{"compound": "amorphous P22.2Ta3.8B3.6O70.4", "method": "ML-DFT-r2SCAN", "remark": "a learned potential made the glass", "static dielectric constant": 6.45}
{"compound": "amorphous Ga22Y14.4La2Sc1.6O60", "method": "ML-DFT-r2SCAN", "remark": "a learned potential made the glass", "static dielectric constant": 15.1}
{"compound": "amorphous Y37.1Zr1.6Mg1.2O60.1", "method": "ML-DFT-r2SCAN", "remark": "a learned potential made the glass", "static dielectric constant": 18.4}
{"compound": "amorphous Ti21.5Nb5.3Sc4Zr2.3O66.9", "method": "ML-DFT-r2SCAN", "remark": "a learned potential made the glass", "static dielectric constant": 28.4}
{"compound": "amorphous Ga18.6Sn17.9O63.6", "method": "ML-DFT-r2SCAN", "remark": "a learned potential made the glass", "static dielectric constant": 13.3}
{"compound": "amorphous Si69Ti31 oxide", "method": "ML-DFT-r2SCAN", "remark": "a learned potential made the glass", "static dielectric constant": 6.24}
{"compound": "amorphous Sb13Se82Si5", "method": "ML-DFT-r2SCAN", "remark": "a learned potential made the glass", "static dielectric constant": 12.2}
{"compound": "amorphous Al31.2Zn7.6Sr3.4O57.8", "method": "ML-DFT-r2SCAN", "remark": "a learned potential made the glass", "static dielectric constant": 9.4}